Machine-learning estimates, not calculations

compound; symmetry; case; functional; remark; result
alpha-quartz silica; P3221, No. 154; (Se_O–B_Si) defect complex; estimated HSE; shallow levels aren't counted; (+1/0) thermodynamic transition level above the valence band edge 2.5 eV
beta-silicon carbide; -; interstitial cobalt complexed with carbon-site vanadium; ML-estimated HSE; shallow levels aren't counted; (+3/+2) thermodynamic transition level above the valence band edge 0.26 eV